Machine-learning estimates, not calculations

## litharge-type SnO, V_O-Mn_i complex
ML-predicted HSE06 results
fixed-charge binding energy (q = +2): 0.98 eV

## 4H-SiC, nearest-neighbour configuration of the Na-on-Si substitution and one Mo atom in place of a host Si atom
ML-predicted HSE06 results
remark: shallow levels aren't counted
location of ε(+1/0) above the valence band edge: 0.67 eV